ML estimates for known or invented materials (not first-principles results).

[ML-DFT-r2SCAN] SrPd2S5 [Immm]: Young's modulus = 50 GPa
[ML-DFT-r2SCAN] C3Ga2Mo4 [No. 187]: density = 8.44 g/cm3
[ML-r2SCAN+rVV10] SnPTe glass (atomic ratio Sn:P:Te = 14:13:73) (remark: a learned potential made the glass): average atomic coordination = 2.6
[ML-r2SCAN+rVV10] As4Ba3Sc [No. 71]: reflectance dip wavelength = 483 nm
[ML-DFT-r2SCAN] CuGe3Sc2 [No. 8]: unscreened intraband plasma energy = 3.71 eV
[ML-r2SCAN+rVV10] MnNbTe2 [Cmce]: cell volume per atom = 24.4 A^3/atom
[ML-DFT-r2SCAN] Ag4Pd3Sc24Zn6 [No. 71]: interband imaginary permittivity ε″ at 2 eV = 15.9
[ML-DFT-r2SCAN] InMn4V [No. 123]: interband imaginary permittivity ε″ at 0.75 eV = 29.3
[ML-r2SCAN+rVV10] Tl2Sn3Te4 [C2/m]: average phonon wavenumber = 70.7 cm^-1
[ML-r2SCAN + SOC] As3Cl28N4SbTa4 [No. 14]: linear spin-splitting coefficient for holes = 0.0000 eV Å
[ML-DFT-r2SCAN] InPtTi6 [No. 200]: cohesive energy per atom with spin-orbit coupling (SOC) = 4.85 eV/atom
[ML-DFT-r2SCAN] ClGaMgPtZn4 [No. 156]: interband imaginary permittivity ε″ at 0.5 eV = 23.5
[ML-PBE0, of the electrons alone, at long wavelengths] Ac2CrO12RuZr2 [No. 3]: refractive index n = 2.14
[ML-DFT-r2SCAN] Ti6Ru5In2 [I4/mmm]: highest magnetic moment on any atom = 0.356 μB
[ML-r2SCAN+rVV10] Cs3K8SbTe4 [No. 87]: elastic tensor component C12 = 8 GPa
[ML-DFT-r2SCAN] AuPt21SiZn38 [No. 131]: max. plasma freq. = 5.08 eV